Surrogate-model predictions for real and hypothetical materials.

Crystal	Space group	Theory	σ_abs/V for a small spherical nanoparticle in water at λ = 400–700 nm [μm²/μm³]
W3B	P2221	ML-r2SCAN	10.1